Estimates for ideal, clean interfaces

cubic SrHg (100)/W (100) [Im-3m] by ML-predicted r2SCAN+rVV10 => work per unit area to separate the interface into two free surfaces 2.36 J/m^2
cubic NiAl (110)/tetragonal CuGaS2 (101) by ML-predicted r2SCAN+rVV10 (remark: this method failed a lab check: work of separation) => work per unit area to separate the interface into two free surfaces 1.27 J/m^2
cubic YPd3 (110)/SiO2 (001) [I-42d] by ML-predicted r2SCAN+rVV10 (remark: this method failed a lab check: work of separation) => work per unit area to separate the interface into two free surfaces 2.22 J/m^2
Cu (111) coating on IrO2 (100) by ML-predicted r2SCAN+rVV10 (remark: this method has passed no lab check, and failed one on pairs that react) => reversible work per unit area to separate the interface into two free surfaces 2.59 J/m^2
cubic BP (111)B/trigonal MgBr2 (0001) by ML-predicted r2SCAN+rVV10 => work per unit area to separate the interface into two free surfaces 0.22 J/m^2
hexagonal Zr2InN (0001)/hexagonal V2AlC (0001) by ML-predicted r2SCAN+rVV10 => work per unit area to separate the interface into two free surfaces 4.53 J/m^2
P42/mnm RuO2(110) on Fm-3m YH2(111) by ML-predicted r2SCAN+rVV10 => work per unit area to separate the interface into two free surfaces 4.27 J/m^2
cubic NiSi2 (111)/monoclinic MoO2 (100) by ML-predicted r2SCAN+rVV10 => work per unit area to separate the interface into two free surfaces 1.63 J/m^2
hexagonal NbSe2 (0001)/orthorhombic OsAs2 (010) by ML-predicted r2SCAN+rVV10 (remark: this method failed a lab check: work of separation) => work per unit area to separate the interface into two free surfaces 0.66 J/m^2
cubic HfIr3 (100)/cubic TmAu (110) by ML-predicted r2SCAN+rVV10 => work per unit area to separate the interface into two free surfaces 4.25 J/m^2
C2/m Al2O3(100) on I-4 ZnAl2Se4(001) by ML-predicted r2SCAN+rVV10 => work per unit area to separate the interface into two free surfaces 0.47 J/m^2
cubic HoMg (110)/cubic HfRu (111) by ML-predicted r2SCAN+rVV10 => work per unit area to separate the interface into two free surfaces 3.46 J/m^2
Pm-3n Nb3Pt(110) on P2/c InTaO4(110) by ML-predicted r2SCAN+rVV10 (remark: this method failed a lab check: work of separation) => work per unit area to separate the interface into two free surfaces 3.2 J/m^2
cubic TiRe (110)/trigonal Ti3O (0001) by ML-predicted r2SCAN+rVV10 => work per unit area to separate the interface into two free surfaces 5.06 J/m^2
Pbcn Rh2S3(010) on P-4m2 InGaSb2(100) [zincblende (110)] by ML-predicted r2SCAN+rVV10 => work per unit area to separate the interface into two free surfaces 1.38 J/m^2
trigonal Ba3MgNb2O9 (01-11)/monoclinic ZrSe3 (001) by ML-predicted r2SCAN+rVV10 => work per unit area to separate the interface into two free surfaces 0.49 J/m^2